Estimates, from a fitted model

# ML-estimated enthalpy of formation ΔH_f [eV/atom]
Mn2PbO4 (manganese lead oxide) = -1.79
TiAlCd2 = -0.18
Gd-Ni compound Gd3Ni4 = -0.38
CsCa0.97Tm0.03I3 (cesium calcium thulium iodide) = -1.87
Amm2 Li3Nd2(ErO3)3 = -3.37
Na5Se3 (sodium selenide) = -1.17
Co2SbIn = -0.08
As7Si9 = -0.12